HfSi5Zr4 (I4/mmm) was studied in ML-r²SCAN, where its resistivity at 300 K equals 22.5 μΩ cm.